compound & space group & case & theory & remark & result \\
\hline
AgCdInS3 & I-42d & (1 1 0) surface & ML-r2SCAN meta-GGA & - & ionization potential 6.1 eV \\
ThMo2N3 & P-3m1 & - & ML-r2SCAN meta-GGA & - & shear modulus 125 GPa \\
Co5Sr & P6/mmm & - & ML-r2SCAN, quasi-harmonic to first order & - & mean linear thermal expansion at 300 K by r2SCAN 15 10⁻⁶/K \\
Li2MnO16S4Sr4 & C2 & - & ML-HSE06 hybrid DFT & - & predicted band gap 5.8 eV \\
Br4H2Ni5O16Se6 & P-62c & - & ML-r2SCAN+U & - & mean electron mass 10 electron masses \\
GeMgO6Ti2 & I-4 & - & ML-r2SCAN meta-GGA & without LO-TO splitting & top optical phonon 747 cm⁻¹ \\
Mg2P4PbSi & I-4 & - & ML-r2SCAN meta-GGA & without LO-TO splitting & top optical phonon 452 cm⁻¹ \\
glassy Se37Si32As19Sb12 & - & - & ML-r2SCAN+rVV10 & a learned potential made the glass & formation energy -0.1 eV/atom \\
H26C24Cl2O11 & C2221 & - & ML-r2SCAN+rVV10 & - & hole mass 12 m_e \\
BaMg & Cmcm & (0 1 0) surface & ML-r2SCAN meta-GGA & - & surface energy 0.3 J/m² \\
Cu5K3O5Tl2 & P21 & V_O⁰, μ_O at the O-rich limit & ML-r2SCAN meta-GGA & - & defect formation energy 3.2 eV \\
ordered PdSn0.25Si0.75 & Pm & - & ML-r2SCAN meta-GGA & - & predicted band gap 0.0 eV \\
AgCHN4·H2O & Pmma & - & ML-r2SCAN+rVV10 & without LO-TO splitting & top optical phonon 3401 cm⁻¹ \\
HfRu3Ta2 & P4/mmm & (2 1 2) surface & ML-DFT (PBEsol) & - & work function 4.0 eV \\
In0.1875Al0.3125Ga0.5As/AlP on GaAs(001) & - & - & ML-HSE06+SOC & this method failed a lab check & electron barrier from the first layer into the second -0.5 eV \\
Lu2Mg3O6 & Cmc21 & at 300 K & ML-r2SCAN meta-GGA & - & isotopically pure lattice thermal conductivity 5 W/(m K) \\